Calculated results with some random noise added

Calculations on N_O + V_O complex carrying total charge -1 in Sc2O3 (bixbyite) with approximate HSE06 yield an energy barrier for diffusion (excluding formation) (in all three dimensions) of 3.09 eV.
Calculations on interstitially diffusing Sn in charge state 0 in MoS2 [P63/mmc] (bulk 2H, unpaired electrons: 2) with approximate r2SCAN (remark: r2SCAN's barrier changed by -0.24 eV from the smaller supercell to the larger, so it may not be converged in the cell's size; In r2SCAN, at the lowest form, 2.0 electrons are in levels that lie above the host's conduction edge or under 0.15 eV below it, so they may be the host's, and the defect may not hold this charge there; In r2SCAN, at the highest saddle, 1.0 electrons are in levels that lie above the host's conduction edge or under 0.15 eV below it, so they may be the host's, and the defect may not hold this charge there; If the spin changes on the way, to 0 unpaired electrons, the barrier in r2SCAN could be as low as 0.82 eV) yield a kinetic barrier to long-range diffusion (within the (0 0 1) plane) of 0.65 eV.
Calculations on Hf migration by the interstitial mechanism in ZrO2 [P21/c] (monoclinic, charge +2) with approximate r2SCAN yield a migration barrier (along [1 0 0]) of 1.97 eV.
With approximate r2SCAN, we obtain for Co on the Ti site paired with a Ti vacancy in C54 TiSi2 (remark: The search reached its limit of time before it had tried every likely hop, so a lower path is likelier than usual) an activation energy for migration (along [1 -1 0]) of 4.3 eV.
With approximate r2SCAN, we obtain for interstitially diffusing P [+5] in TiO2 (rutile) (remark: In r2SCAN a form with the displaced host atom further from the guest, or the host further rearranged, lies up to 0.5 eV below the lowest compact form) a long-range migration barrier (along [0 0 1]) of 0.97 eV.
Calculations on S_O with a neighbouring V_O, q = +2 in LaAlO3 [R-3c] (rhombohedral) with approximate r2SCAN yield a migration barrier (in all three dimensions) of 0.99 eV.
Calculations on diffusing Ca interstitials [+2] in GeO2 [P42/mnm] (rutile) with approximate HSE06 yield a migration barrier (along [0 0 1]) of 0.02 eV.
Calculations on vacancy-mediated Sb_Si (V_Si partner) in the -1 charge state in Si [Fd-3m] (diamond-cubic) with approximate r2SCAN yield a migration enthalpy (in all three dimensions) of 0.97 eV.